# ML estimates

With ML-r2SCAN+rVV10, we obtain for ZrO₂(100) [P4₂/nmc] on a Sr₄As₂O(001) [I4/mmm] substrate (remark: this method failed a lab check) a work of separation of 1.3 J/m².
Calculations on Pd(110) [Fm3̄m] on a SrZn₂P₂(0001) [P3̄m1] substrate with ML-r2SCAN+rVV10 (remark: this method failed a lab check) yield a work of separation of 2.8 J/m².
With an ML model of a learned potential, we obtain for amorphous Ge15As12Se73 a density of 4.0 g/cm³.
With ML-r2SCAN+rVV10, we obtain for Pm-3m CsCl(110) on I-42d CuInSe2(110) (remark: this method failed a lab check) a work of separation of 0.4 J/m².
With ML-r2SCAN, we obtain for Ni₂In₃ in contact with InGaP₂(001) an interface energy of 0.8 J/m².
Calculations on melt-quenched amorphous Zn₀.₄₃In₀.₂₂Al₀.₂₁Mg₀.₁₄O₁.₂₂ with ML-r2SCAN+rVV10 (remark: a learned potential made the glass) yield a formation energy of -2.1 eV/atom.
With ML-r2SCAN+rVV10 with HSE06 band edges, we obtain for the Pd(001)–B-type pentoxide-structured Nb₂O₅(110) interface an electron barrier of 1.6 eV.
With ML-HSE06 + spin-orbit coupling, we obtain for Si0.59375Ge0.40625/ZnSe on Ge(001) (remark: this method failed a lab check) an electron barrier from the first layer into the second of 0.3 eV.
With ML-r2SCAN, we obtain for TaNbMoRh (space group P4mm) a phonon-limited resistivity at 300 K of 28 μΩ cm.
With ML-r2SCAN with HSE06's shift, we obtain for melt-quenched amorphous Al₀.₄₂B₀.₃₃Ca₀.₂₅O₁.₃₈ (remark: a learned potential made the glass; this method failed a lab check) an estimated Tauc gap of 6.3 eV.
Calculations on LiCoO₃ (space group R3c) with ML-r2SCAN yield a shear modulus of 99 GPa.
Calculations on a substitutional Al impurity (Al_Si) in Si (space group P6₃/mmc) with ML-r2SCAN with HSE06 band edges (remark: further charges may be stable) yield a transition level above valence band (0/-1) of 0.0 eV.
Calculations on melt-quenched amorphous H₀.₄₉Zn₀.₄₄O₀.₀₇ (ρ = 1.826 g/cm³) with ML-r2SCAN+rVV10 (remark: a learned potential made the glass) yield a formation energy of -0.2 eV/atom.
With ML-r2SCAN with HSE06 band edges, we obtain for VPd₂ in contact with AlN(0001̄) (remark: this method failed a lab check) an electron barrier of 2.7 eV.
With ML-HSE06 + spin-orbit coupling, we obtain for an In₀.₁₂₅Al₀.₈₁₂₅Ga₀.₀₆₂₅N/AlN heterostructure grown on GaN(0001) (remark: this method failed a lab check) an electron barrier from the first layer into the second of 0.9 eV.
Calculations on the (100) Ba₂CaIn₂Sb₄ surface (space group Pnma) (from the bulk band edges) with ML-r2SCAN+rVV10 yield an ionization energy of 3.7 eV.
Calculations on Ni(UO₂)₂(PO₄)₂·12H₂O (space group P1̄) with ML-r2SCAN+U yield an estimated band gap of 2.6 eV.
With ML-HSE06, we obtain for C on As's site in CuGa3As2Se2 (space group P-4m2) (remark: further charges may be stable) a transition level above valence band (0/-1) of 0.1 eV.
Calculations on amorphous Si57Pt43 oxide with ML-r2SCAN (remark: a learned potential made the glass) yield a static dielectric constant of 6.5.
Calculations on W₈Li (space group P4₂/mnm) with ML-HSE06 yield an estimated band gap of 0.0 eV.
With ML-r2SCAN+rVV10 with HSE06 band edges, we obtain for Pmc21 ScAlN2(010) [wurtzite (10-10)] on I4/mmm Sr4P2O(001) a valence offset (film less substrate) of -1.1 eV.
Calculations on Bi₂O₂Se(103) [I4/mmm] with a RbLuO₂(0001) [R3̄m] overlayer with ML-r2SCAN+rVV10 with HSE06 band edges yield a valence offset (film less substrate) of 0.9 eV.
With ML-RPBE, we obtain for the (202̄1) ZrPb₂ surface (space group P6₃/mmc) an adsorption energy of H2O by RPBE of -0.6 eV.
With ML-r2SCAN, we obtain for ZrTi₃Al₈Mo₄As₈ (space group Amm2) a bulk modulus of 138 GPa.
Calculations on the (101̄0) Lu₃CuGeS₇ surface (space group P6₃) with ML-r2SCAN yield an ionization energy of 5.8 eV.
With ML-r2SCAN+U, we obtain for MgVO(PO4) (space group P21) an estimated band gap of 1.1 eV.
Calculations on Ca4Ti2(CO3)(OH)12·5H2O (space group P1) with ML-r2SCAN+rVV10 yield an electron effective mass of 22 electron masses.
With ML-r2SCAN, we obtain for the (312̄) Be₂B₁₂CN surface (space group C2/m) an ionization energy of 4.8 eV.
Calculations on HoTe(100) [Fm3̄m] on a CuAlTe₂(110) [I4̄2d] substrate, coincidence cell 2 with ML-r2SCAN+rVV10 (remark: this method failed a lab check) yield a work of separation of 0.7 J/m².
With ML-r2SCAN+rVV10, we obtain for Be(0001) [P6₃/mmc] on a TmNiSb(110) [F4̄3m] substrate, coincidence cell 2 (remark: this method failed a lab check) a work of separation of 2.3 J/m².
Calculations on a dilute Sn solute in Mo (space group Im-3m) with ML-r2SCAN yield a heat of solution from its element of 0.6 eV.
With ML-HSE06 + spin-orbit coupling, we obtain for a Ga₀.₃₇₅Al₀.₆₂₅As/Si heterostructure grown on Ge(110) (remark: this method failed a lab check) an electron barrier from the first layer into the second of -0.6 eV.